Estimates, from a fitted model

For each compound: ML-estimated energy gap [eV]; ML-estimated enthalpy of formation from the elements [eV/at.]; ML-estimated room-temperature thermal conductivity [W/(m K)]
As3LaSr3 0.91 -1.41 1.2
Mg2Ge0.9Si0.1Te4 0.95 -0.62 1.2
Hf0.95Co0.05S2 1.96 -1.72 6.5
Tl9Te9BSbAs3 0.70 -0.16 0.34
LuZnPO 2.01 -2.05 3.9
potassium calcium trifluoride 10.86 -3.74 4.4
CsH2(BrO3)3 5.23 -0.45 0.9
Pmc21 Rb0.05Na0.95Ge3P3 2.08 -0.25 3.1
KBeSb 1.39 -0.32 9
Sn0.12Pb0.88Se 0.09 -0.49 1.2
P2/c NiMoS4 0.60 -0.55 5.1
Tl1.99H0.01TeBr6 2.05 -0.64 0.40
Sn3MoO6 2.30 -1.70 2.9
Cd0.94Zn0.06GeP2 1.76 -0.18 9
Pb0.94Sr0.06S 0.63 -0.59 1.4
InS0.4Se0.6 1.48 -0.64 3.2